Task: estimate the ML-HSE06 hybrid DFT result for Fr2Rb3YNiCl10 (space group P3).
Answer: optical birefringence 0.012

Task: estimate the ML-r2SCAN meta-GGA result for Zn4VNb3 (space group P4/mmm).
Answer: g(E_F) 0.423 per eV per atom

Q: What does ML-r2SCAN+rVV10 give for MgSr2As2 (space group Ibam)?
A: The band gap pressure coefficient is -30 meV/GPa.

Q: What does ML-r2SCAN+U give for NbTiTe4 (space group Imm2)?
A: The intensity reflection coefficient at 650 nm is 36.6 %.

Task: estimate the ML-r2SCAN meta-GGA result for Al11BiO17 (space group P63/mmc) (at 300 K).
Answer: median phonon group velocity (heat-carrying modes) 3.78 km s⁻¹

Q: What does ML-r2SCAN+rVV10 shifted to the HSE06 gap give for Al4CdAs4S (space group R3m)?
A: The n_c(589 nm) is 3.01.

Task: estimate the ML-r2SCAN+rVV10 shifted to the HSE06 gap result for SnHSBr (space group R3m).
Answer: n_⊥c (λ = 589 nm) 2.74

Q: What does ML-r2SCAN+rVV10 and HSE06 give for Zn3MnTe4 (space group Pmn21)?
A: The maximum thickness-shear-mode (TSM) coupling coefficient k² is 0.0 %.